Crystal	Symmetry	Functional	Interband ε2 (2 eV)
monoclinic Sc8BiTe8	Cm, monoclinic	ML-r2SCAN+rVV10	4.99
cubic LuCdGa	I4132, cubic	ML-r2SCAN	26.2
monoclinic SbGe4S8	P2/m, monoclinic	ML-r2SCAN	4.14
tetragonal Ca4Lu2As3O2	I4/mmm, tetragonal	ML-r2SCAN	1.43
tetragonal Au2SnSb	P4/mmm, tetragonal	ML-r2SCAN	22.8
tetragonal Ba4LaZn2In12	I-4m2, tetragonal	ML-r2SCAN	23.5
tetragonal Sr2Pd3Zn5	P-4m2, tetragonal	ML-r2SCAN	11.4
cubic La4RhGe12	Im-3m, cubic	ML-r2SCAN	27.2
cubic DyMgNi4	F-43m, cubic	ML-r2SCAN	15.9
orthorhombic Mg11Ag9Pd3Pt6	Pnma, orthorhombic	ML-r2SCAN	10.8
tetragonal Hf2TaMoC4	P4mm, tetragonal	ML-r2SCAN	13.4
tetragonal ordered NbSb0.5As0.5Pd6	P4/mmm, tetragonal	ML-r2SCAN	32.7
Sc2PdGe2	C2/m	ML-r2SCAN	17.4
PrPd2Bi2	P4/nmm	ML-r2SCAN	18.3
Cd2AuZn	P4/mmm	ML-r2SCAN	14.8
tetragonal Sm2PdGa12	P4/nbm, tetragonal	ML-r2SCAN	30.5
trigonal ScIrCuAg	P3m1, trigonal	ML-r2SCAN	21.7
cubic Y3Ti7Al11Fe28Se7	F-43m, cubic	ML-r2SCAN	21.1
monoclinic Sr2Mg2Al3	C2/m, monoclinic	ML-r2SCAN	19.9
SrAg4Ga8	I4/mmm	ML-r2SCAN	27.6
orthorhombic Pd5AuBi2	Pmma, orthorhombic	ML-r2SCAN	21.9
Mg3Ir4Ge	Pmmm	ML-r2SCAN	14.3
trigonal Zr2TaSbTe4Se2	P-3m1, trigonal	ML-r2SCAN+rVV10	10.2
MoAu2B4	P-3m1	ML-r2SCAN	19.7